Estimates, from a fitted model

Columns: ML-estimated stiffness coefficient C13 [GPa]; ML-estimated heat of formation [eV/atom]; ML-estimated characteristic Debye temperature [K]
In<sub>0.98</sub>Ag<sub>0.02</sub> | 37 -0.04 120
CsTm2 | 9 0.07 110
Zn<sub>0.88</sub>Ca<sub>0.12</sub>O | 100 -2.0 390
PbCl<sub>0.04</sub>F<sub>3.96</sub> | 5.9 -1.8 210
ScSeF | 37 -2.9 340
Sc<sub>2</sub>Ca | 24 -0.04 300
DyTe₄Sb | 25 -0.72 170
Cu<sub>5</sub>I<sub>3</sub>O<sub>12</sub>F | 36 -0.67 290